Within ML-r²SCAN, amorphous Zr81La19 oxide (remark: a learned potential made the glass) is found to have an ε(0) of 24. A neutral V$_\text{Nb}$ center in Nb$_6$GaAg (space group Pm$\bar{3}$, cubic) (Nb-rich) was studied in ML-r2SCAN+rVV10, where its E$_f$ equals 2.2 eV. crystalline Ru3Ti on amorphous Al2O3 was studied in ML-r²SCAN (remark: a learned potential made the glass; this method failed a lab check), where its effective metal work function equals 4.5 eV. Within ML-r2SCAN+rVV10, C$_2$H$_5$N$_3$OS(0 1 2) surface (space group P2$_1$/c, monoclinic) is found to have an ionization energy of 5.9 eV. Ca$_5$La (space group P$\bar{6}$m2, hexagonal) was studied in ML-r²SCAN, where its plasma frequency equals 1.7 eV. CsLiS2 (space group C2/c) was studied in ML-HSE, where its estimated bandgap equals 2.9 eV. Within ML-HSE, a Li$_\text{Ca}$ center in CsCaP$_3$O$_9$ (space group Pnma, orthorhombic) (remark: further charges may be stable) is found to have an acceptor ionization energy (0/−1) of 0.9 eV. Within an ML model of the study of adsorption in HSE06 (starting from r2SCAN's structures), ZrPt$_4$Ag(1 1 1) surface (space group F$\bar{4}$3m, cubic) is found to have an E$_{ads}$(S) from HSE06 of -2.1 eV. Within ML-r2SCAN+U, Li$_2$BeBr$_4$(2 0 1) surface (space group Cmmm, orthorhombic) (from the bulk band edges) is found to have an ionization energy of 7.3 eV. Within ML-r2SCAN+rVV10 with HSE06 band edges, an As$_\text{Ge}$ center in Sr$_3$GeO (space group Pnma, orthorhombic) (remark: further charges may be stable) is found to have a transition level ε(+1/0) measured from the VBM of 0.7 eV. Mg$_2$IrSiO$_6$ (space group R3, rhombohedral) was studied in ML-r2SCAN+rVV10, where its shear modulus equals 103 GPa. Within ML-r²SCAN, the W impurity in Ta at T = 700 K is found to have an intergranular segregation free energy of -0.1 eV. Within ML-r²SCAN, a crystalline Sc$_3$Ti gate on amorphous Al$_2$O$_3$ (remark: a learned potential made the glass; this method failed a lab check) is found to have an effective metal work function of 3.3 eV. the AlAsSb (31.25% Sb)/In$_{0.125}$Al$_{0.625}$Ga$_{0.25}$As$_{0.625}$Sb$_{0.375}$ heterojunction, pseudomorphic on InP(001) was studied in ML-HSE06+SOC (remark: this method failed a lab check), where its valence band step from In$_{0.125}$Al$_{0.625}$Ga$_{0.25}$As$_{0.625}$Sb$_{0.375}$ to AlAs$_{0.6875}$Sb$_{0.3125}$ equals -0.2 eV. Within ML-r2SCAN+rVV10, single-layer PtTe$_2$ in contact with Ti$_2$CCl$_2$ is found to have an unrelaxed work of separation W$_{sep}$ of 0.2 J/m². a-Si$_{0.81}$Ti$_{0.19}$O$_x$N$_y$ (N/(N+O) = 0.16) was studied in ML-r²SCAN (remark: a learned potential made the glass), where its estimated band gap including tail states equals 2.3 eV. Within ML-TASK, MgSiTeO5 (space group Cmcm) is found to have an estimated bandgap of 4.8 eV. A Sr$_\text{Ag}$ center in AgCuK$_2$S$_4$ (space group P$\bar{1}$, triclinic) was studied in ML-DD-RSH-CAM (remark: further charges may be stable), where its transition level ε(+1/0) measured from the VBM equals 1.9 eV. Within ML-r2SCAN+rVV10 with HSE06 band edges, cubic PtSn$_2$(111)/hexagonal BaAgSb(0001) (remark: this method failed a lab check) is found to have a barrier height Φ$_{Bn}$ of 0.8 eV. the KTa$_{0.25}$Sb$_{0.75}$O$_3$/CaHfO$_3$ heterojunction, pseudomorphic on NdGaO$_3$(001) was studied in an ML model of a dielectric-dependent hybrid+SOC (remark: this method failed a lab check), where its conduction band step from KTa$_{0.25}$Sb$_{0.75}$O$_3$ to CaHfO$_3$ equals 3.5 eV. a-Hf$_{0.7}$Zr$_{0.19}$Ba$_{0.11}$O$_{1.89}$ was studied in ML-r²SCAN (remark: a learned potential made the glass), where its ε(0) equals 19. a-Si$_{0.5}$Y$_{0.4}$Al$_{0.1}$O$_x$N$_y$ (N/(N+O) = 0.37) was studied in ML-r²SCAN (remark: a learned potential made the glass), where its energy of formation per atom equals -2.6 eV atom⁻¹. Within ML-r²SCAN, Sm4Sn3S12 (space group R3c) (at 300 K) is found to have an isotopically pure lattice thermal conductivity of 0.6 W/(m K). Within ML-r2SCAN with hybrid band edges, amorphous Nb$_{0.7}$Si$_{0.3}$O$_{2.35}$ on GaN (remark: a learned potential made the glass; this method failed a lab check) is found to have a conduction-band offset ΔE$_c$ (Nb$_{0.7}$Si$_{0.3}$O$_{2.35}$ minus GaN) of 1.0 eV. Within an ML model of the study of a defect (r2SCAN, against HSE06's band edges), a H$_\text{i}$ center in BaSn$_3$S$_4$ (space group P$\bar{6}$2c, hexagonal) (remark: further charges may be stable) is found to have an energy of formation of the defect with the Fermi energy at the gap centre, in the growth limit that favours it of 1.4 eV. Mg$_2$CaSi$_2$N$_2$(0 1 1) surface (space group P2$_1$/m, monoclinic) was studied in ML-r²SCAN, where its electron work function equals 3.1 eV. Within ML-r²SCAN, BaSn$_3$O$_4$ (space group P$\bar{6}$2c, hexagonal) is found to have an electronic part of the relative permittivity at the r²SCAN level of 5.5. Within ML-r²SCAN, Ba$_3$MgTl (space group Pmc2$_1$, orthorhombic) is found to have an electrical resistivity at 300 K of 179 micro-ohm cm. Within ML-HSE06+SOC, the ZnCdS (68.75% Zn)/InAlAs (81.25% In) heterojunction, pseudomorphic on Zn$_{0.6875}$Mg$_{0.3125}$S(001) (remark: this method failed a lab check) is found to have a conduction band step from Zn$_{0.6875}$Cd$_{0.3125}$S to In$_{0.8125}$Al$_{0.1875}$As of -0.4 eV. Ca2Rh9Fe3 (space group C222) was studied in ML-r²SCAN, where its formation energy equals -0.2 eV atom⁻¹. Within ML-r2SCAN+rVV10, a-Zn$_{0.83}$Ga$_{0.09}$Al$_{0.08}$O$_{1.085}$ (remark: a learned potential made the glass) is found to have a mass per unit volume of 5.2 g/cm3. C14H20N2O3 (space group C2) was studied in ML-HSE, where its estimated bandgap equals 5.0 eV.